Estimated by a model fitted to DFT

ML-estimated DFT-HSE06 gives a zirconium–copper defect pair (Zr_{Ga}–Cu_{Ga}) in beta-Ga2O3 (space group C2/m, #12) an E_bind for (Cu_{Ga}–Zr_{Ga})^{×} formed from Cu_{Ga}′ + Zr_{Ga}^{•} (energy released on pairing) of 0.59 eV.
ML-predicted DFT-HSE06 gives a beryllium–arsenic defect pair (Be_{Al}–As_{N}) in wurtzite AlN (space group P63mc, #186) (remark: shallow levels aren't counted) an acceptor level (0/-) above Ev of 2.29 eV.
ML-predicted DFT-HSE06 gives a potassium–yttrium defect pair (K_{i}–Y_{B}) in h-BN (space group P63/mmc, #194) (remark: shallow levels aren't counted) a donor level (+/0) below Ec of 1.29 eV.
ML-DFT-HSE06 gives a hafnium–beryllium defect pair (Hf_{Y}–Be_{Y}) in cubic Y2O3 an E_bind for (Be_{Y}–Hf_{Y})′ formed from Be_{Y}′ + Hf_{Y}^{×} (energy released on pairing) of 0.44 eV.
ML-estimated DFT-HSE06 gives a lithium–carbon defect pair (Li_{i}–C_{W}) in 2H-WS2 an E_bind for (C_{W}–Li_{i})^{×} formed from C_{W}′ + Li_{i}^{•} (energy released on pairing) of 0.94 eV.
ML-estimated DFT-r2SCAN predicts that Pd_{i} migration in YF3 (space group Pnma, #62) (orthorhombic, q=0) has a migration barrier of 0.66 eV.
estimated DFT-HSE06 predicts that a lithium–sulfur defect pair (Li_{i}–S_{P}) in cubic InP (space group F-43m, #216) has an E_bind for (S_{P}–Li_{i})^{×} formed from S_{P}^{•} + Li_{i}^{•} + 2 e⁻ (energy released on pairing) of -0.44 eV.
ML-estimated DFT-HSE06 predicts that an yttrium–cadmium defect pair (Y_{Ga}–Cd_{Ga}) in wurtzite GaN has an E_bind for (Cd_{Ga}–Y_{Ga})′ formed from Cd_{Ga}′ + Y_{Ga}^{×} (energy released on pairing) of 0.01 eV.